rhombohedral ordered KPbWTe$_{2}$I$_{1.5}$Cl$_{1.5}$ (R3) / ML-r2SCAN+rVV10 / estimated electronic band gap: 1.35 eV
orthorhombic BaPd$_{2}$Bi (Pmmn) / ML-r2SCAN / elastic shear modulus: 16.3 GPa